These calculated values have been blurred a little, so none is exact.

The conduction band offset of Cu2ZnGeTe4 with respect to ScF3 that approximate r2SCAN+rVV10 with HSE06 band edges assigns to tetragonal Cu2ZnGeTe4(001) deposited on cubic ScF3(100) is about -1.86 eV.
This section concerns a S-for-O substitution paired with a Mg-for-Si substitution in α-quartz SiO2 (remark: the host may rearrange around Mg_Si(0)), whose Eb (isolated defects minus complex) for (Mg_Si–S_O) (q = 0) from Mg_Si (q = 0) + S_O (q = 0) in approximate PBE0 is about 3.77 eV.
The approximate r2SCAN+rVV10 with HSE06 band edges number for the valence band offset of LaAlO3 with respect to CsH of R-3c LaAlO3(10-14) on Fm-3m CsH(110) is -1.62 eV.
For a system consisting of Cl migration by the interstitial mechanism in BeO (P63mc, wurtzite, charge +1), the approximate DFT (r2SCAN) ΔEm for migration in the (0 0 1) plane is 1.9 eV.
The entry for Ca on Ga's site next to interstitial F in wurtzite GaN (P63mc) (remark: Ca_Ga–F_i(0) can rearrange into a lower defect; Ca_Ga–F_i can rearrange into a lower defect) records the approximate DFT (r2SCAN) (0/-) CTL above the VBM as about 0.5 eV.
